We used a machine-learned model to estimate what the named method would give for every value below; these are not calculations or measurements. Some random noise has been added.

Q: What is the surrogate HSE06 hybrid DFT binding energy (positive if they attract) (between neutral defects) for Cu on Ge's site next to interstitial C in zinc-blende SiGe (F-43m, an ordered alloy)? A: 2.01 eV.
We consider a complex of Zr substituting for N and Li at an interstitial site in sinoite (disilicon dinitride oxide), for which the surrogate HSE06 hybrid DFT binding energy Eb (isolated defects minus complex) for neutral pair from neutral constituents is 4.4 eV.
We report the surrogate r2SCAN meta-GGA relaxed separation energy per unit area for TiAl(101)/baddeleyite-structured HfO2(111) with 4.1 atoms of B per square nanometre between film and substrate (remark: not checked against measurements) as 1.0 J/m2.
What does surrogate r2SCAN meta-GGA give for the work of separation (relaxed separated slabs minus the joined interface, per unit area, with the impurity on its preferred side) of Ag(111) on RuO2(110) with Cl at 5.1 atoms per nm² where the two meet (remark: not checked against measurements)? 0.0 J/m2.
The surrogate r2SCAN meta-GGA number for the best-site segregation energy of the Li_i defect placed at the FeGe-on-Ge(001) interface (remark: an idealized interface) is -1.0 eV.
The relaxed separation energy per unit area for an overlayer of Pt(111) on CeO2(111) with H at a coverage of 1/2 ML at the buried interface (remark: this method failed a lab check: a work of adhesion's change between two substrates), according to surrogate r2SCAN+rVV10, is about 1.06 J/m2.
Checked the surrogate r2SCAN meta-GGA segregation energy (dopant energy at the best interface site minus that inside the semiconductor) for one B atom in an interstitial position placed at the Er5Si3-on-Si(001) interface (remark: an idealized interface) and got -3.72 eV.
Going by surrogate HSE06 hybrid DFT, the binding energy of the complex for neutral pair from neutral constituents (positive = bound) for S_Si–Be_Si in zinc blende Si₀.₅Ge₀.₅ (modeled as an ordered alloy) should be about 1.6 eV.
We report the surrogate HSE06 hybrid DFT interstitial binding energy (relative to the existing neutral cluster and a distant neutral interstitial, positive if bound) for the defect in Si made by adding a single Na interstitial to a vacancy with one Ga on neighbouring lattice sites as 2.5 eV.
Method: surrogate HSE06 hybrid DFT; property: complex binding energy (neutral defects, positive = bound); structure: a H–Sb defect pair (H_O–Sb_O) in Mg1 O1; value: 1.65 eV.
If you need the relaxed work of adhesion for the La(111)/Hf-ended HfB2(0001) interface after the addition of 1/2 ML of S (remark: this method has passed no lab check, and failed one on pairs that react), surrogate r2SCAN+rVV10 gives 2.2 J/m2.
Method: surrogate r2SCAN meta-GGA; property: segregation energy (energy change on moving the dopant from inside the semiconductor to its most stable interface site); structure: the a-Tb2O3/Si(001) heterointerface hosting a single Sc interstitial (remark: an idealized interface; a learned potential made the glass); value: -3.68 eV.
